About these data: all values are estimated by a machine-learned model of the named method and are neither calculated nor measured. Some random noise has been added.

The ML-estimated HSE06 hybrid DFT result for the binding energy Eb (neutral defects, isolated defects minus complex) of Cl on Si's site next to La on Si's site in diamond cubic Si (Fd-3m) is 3.3 eV.
ML-estimated HSE06 hybrid DFT puts the interstitial binding energy (relative to the existing neutral cluster and a distant neutral interstitial, positive if bound) for a single Cl interstitial bound to a cluster of one Ge substituted next to a vacancy in diamond cubic Si (Fd-3m) at 3.6 eV.
Our ML-estimated HSE06 hybrid DFT estimate of the interstitial trapping energy (energy before capture minus energy after, neutral charge states throughout) for Si-I containing interstitial vanadium attached to a vacancy with two Se on neighbouring lattice sites is about 2.1 eV.
Q: What is the ML-estimated HSE06 hybrid DFT complex binding energy (energy cost of separating the pair) for neutral defects for the (F_Ge–N_i) defect complex in diamond-cubic Ge (Fd-3m)? A: about 2.7 eV.
The predicted binding energy Eb (neutral defects, positive if bound) for the (Li_Ge + La_Si) complex in zinc-blende Si0.5Ge0.5 (No. 216, ordered alloy structure), using ML-estimated HSE06 hybrid DFT, is 3.3 eV.
For a complex of interstitial hydrogen and platinum incorporated on the silicon sublattice in zinc blende Si₀.₅Ge₀.₅ (chemically ordered alloy), the binding energy (positive if they attract) (between neutral defects) expected from ML-estimated HSE06 hybrid DFT is about 1.8 eV.
For the Ca_Si-Nb_Si complex in Si, the pair binding energy (neutral defects, energy released on pairing) expected from ML-estimated HSE06 hybrid DFT is about 3.6 eV.
According to ML-estimated HSE06 hybrid DFT, the pairing energy for neutral defects (positive if bound) for interstitial Nb next to interstitial Ru in diamond cubic Si (Fd-3m) equals about 0.70 eV.
